These calculated values have been blurred a little, so none is exact

A complex of Al on a lattice site and C on a lattice site (Al_Si–C_Si) in c-silicon was studied in approximate HSE06, where its association energy for (Al_Si–C_Si)[1−] from Al_Si[1−] + C_Si[0] (positive means attraction) equals 1.05 eV. A complex of a La dopant on a Hf site and a La dopant on a Hf site (La_Hf–La_Hf) in monoclinic hafnium oxide was studied in approximate HSE06 (remark: the host may rearrange around La_Hf–La_Hf(0)), where its charge-state transition level (2−/0) referenced to the VBM equals 1.28 eV. Within approximate HSE06, a complex of a C-on-Si antisite defect and a Si vacancy (C_Si–V_Si) in 4H-silicon carbide (remark: C_Si–v_Si can rearrange into a lower defect) is found to have a charge-state transition level (3−/2−) referenced to the VBM of 2.57 eV. Within approximate HSE06, F on O's site next to a vacancy of O in monoclinic ZrO2 (P21/c) is found to have a charge-state transition level (2+/3+) referenced to the VBM of 3.81 eV. A complex of a S dopant on a N site and a S dopant on a N site (S_N–S_N) in wurtzite aluminum nitride was studied in approximate HSE06, where its association energy for (S_N–S_N)[2+] from S_N[1+] + S_N[1+] (positive means attraction) equals -0.52 eV.